Task: estimate the ML-r2SCAN result for silver cadmium gallium sulfide (AgCd2GaS4) [I-42m, #121].
Answer: electronic permittivity by r2SCAN 5.83

Q: What does ML-HSE06 give for sodium silver antimonide (Na2AgSb) [Pm, #6]?
A: The electronic permittivity is 9.7.

Q: What does ML-r²SCAN+U and HSE06 give for La2MoO5 [Pnma]?
A: The electronic permittivity is 4.92.

Q: What does ML-r2SCAN give for zinc zirconium nitride (Zn4ZrN4) [P-1, #2]?
A: The electronic permittivity by r2SCAN is 7.28.

Task: estimate the ML-HSE06, on the structure from r²SCAN result for Cr1 Ge1 O4 [I-4, #82].
Answer: electronic permittivity in HSE06 2.97

Task: estimate the ML-r²SCAN+U and HSE06 result for chromium vanadate (CrVO4) [C2/m, #12].
Answer: electronic permittivity 4.75

Q: What does ML-r2SCAN give for ZnMn2WN4 [P-1]?
A: The electronic permittivity is 8.5.

Q: What does ML-HSE06 give for Rb3IrO5 [Cmcm]?
A: The electronic permittivity is 3.37.

Q: What does ML-r²SCANh give for lithium barium aluminum phosphide (LiBaAlP2) [C2/m, #12]?
A: The electronic permittivity is 7.13.

Q: What does ML-r2SCAN give for Mo2 Na1 O8 Sb1 [C2/c, #15]?
A: The electronic permittivity is 4.61.

Task: estimate the ML-HSE06 result for francium barium americium oxide (Fr2BaAm2O7) [I4/mmm, #139].
Answer: electronic permittivity 4.32

Q: What does ML-HSE06 give for Ag2SiS3 [Cmc21]?
A: The electronic permittivity is 5.69.

Q: What does ML-r2SCAN give for Ga3 Ge3 Lu1 O10 [Immm, #71]?
A: The electronic permittivity is 4.07.

Task: estimate the ML-HSE06 result for palladium selenate (PdSeO4) [Pnma, #62].
Answer: electronic permittivity 3.64

Q: What does ML-r2SCAN give for lanthanum aluminum arsenide (LaAlAs2) [Cmc21, #36]?
A: The electronic permittivity is 12.1.

Task: estimate the ML-HSE06 result for Zn2MoN4 [Imma].
Answer: electronic permittivity 8.2

Q: What does ML-HSE06, on the structure from r²SCAN+U give for magnesium ferrite (MgFe2O4) [Cmcm, #63]?
A: The electronic permittivity is 5.17.

Task: estimate the ML-r2SCAN result for ScInSb2Te3Se3 [I41md].
Answer: electronic permittivity by r2SCAN 17.2

Q: What does ML-HSE06, on the structure from r²SCAN+U give for Dy2V2Cr2Mo2O15 [Imm2]?
A: The electronic permittivity is 5.30.

Q: What does ML-r2SCAN give for Hf1 Na1 O6 Sb1 Sr1 [Cm, #8]?
A: The electronic permittivity by r2SCAN is 3.76.

Q: What does ML-r²SCANh give for Co15 Mg5 Se8 Te12 [Cc, #9]?
A: The electronic permittivity is 8.6.

Q: What does ML-r2SCAN give for K1 Na4 P2 Rb1 S8 [I-42m, #121]?
A: The electronic permittivity by r2SCAN is 3.53.

Task: estimate the ML-r2SCAN result for Co2 Mg1 S2 Se2 [R-3m, #166].
Answer: electronic permittivity by r2SCAN 13.2

Task: estimate the ML-r2SCAN result for francium copper scandium fluoride (FrCuScF6) [Imma, #74].
Answer: electronic permittivity 2.55